At the ML-r²SCAN+rVV10 level, Pmmn Cu3Sn(001) on P4mm BaTiO3(110) (remark: this method failed a lab check) shows a work of separation of 0.8 J/m².
According to ML-r²SCAN+rVV10, a cubic calcium oxide (100)/hexagonal zinc oxide (11-20) stack (remark: this method failed a lab check) has a work of separation of 1.1 J/m².
At the ML-r²SCAN+rVV10 level, a monoclinic niobium diantimonide (20-1)/cubic yttrium nitride (100) stack (remark: this method failed a lab check) shows a work of separation of 0.8 J/m².
According to ML-r²SCAN+rVV10, Pnma BiF3(010) on Pca21 CoAsS(100), fit 2 (remark: this method failed a lab check) has a work of separation of 0.7 J/m².
At the ML-r²SCAN+rVV10 level, a M-LiTa3O8(110)/tetragonal copper aluminum disulfide (110) stack (remark: this method failed a lab check) shows a work of separation of 0.9 J/m².
According to ML-r²SCAN+rVV10, a cubic lanthanum monosulfide (100)/cubic sodium fluoride (100) stack (remark: this method failed a lab check) has a work of separation of 0.4 J/m².
According to ML-r²SCAN+rVV10, a hexagonal tungsten diselenide (0001)/double perovskite tricalcium tungstate (10-1) stack (remark: this method failed a lab check) has a work of separation of 0.4 J/m².
According to ML-r²SCAN+rVV10, a rhombohedral boron(10-11)/antiperovskite Ti3InN(111) stack (remark: this method failed a lab check) has a work of separation of 4.7 J/m².
According to ML-r²SCAN+rVV10, a cubic titanium carbide (100)/orthorhombic antiperovskite Ba3GeO(010) stack, coincidence cell 2 (remark: this method failed a lab check) has a work of separation of 1.0 J/m².
At the ML-r²SCAN+rVV10 level, a tetragonal magnesium fluoride (100)/cubic beryllium selenide (110) stack (remark: this method failed a lab check) shows a work of separation of 0.7 J/m².
At the ML-r²SCAN+rVV10 level, I4/mmm In(101) on P4/mmm SrNb4O6(001) (remark: this method failed a lab check) shows a work of separation of 0.9 J/m².
At the ML-r²SCAN+rVV10 level, P63/mmc SrIn2P2(0001) on Fd-3m C(110) (remark: this method failed a lab check) shows a work of separation of 2.7 J/m².
According to ML-r²SCAN+rVV10, a cubic lithium selenide (110)/cubic barium sulfide (100) stack (remark: this method failed a lab check) has a work of separation of 0.5 J/m².
According to ML-r²SCAN+rVV10, a c-BN(110)/rhombohedral aluminum fluoride (10-14) stack, coincidence cell 2 (remark: this method failed a lab check) has a work of separation of 1.1 J/m².
According to ML-r²SCAN+rVV10, P63/mmc AuSn(10-11) on Fm-3m PbTe(110) (remark: this method failed a lab check) has a work of separation of 0.9 J/m².
According to ML-r²SCAN+rVV10, an orthorhombic scandium monogermanide (010)/rhombohedral molybdenum disulfide (0001) stack (remark: this method failed a lab check) has a work of separation of 0.9 J/m².